Estimates from a network trained on simulations for possibly hypothetical materials:

Compound & Space group & Method & Bulk modulus K [GPa] \\
\hline
CsMg$_{3}$H$_{8}$ & #31 & ML-r²SCAN+rVV10 & 28.7 \\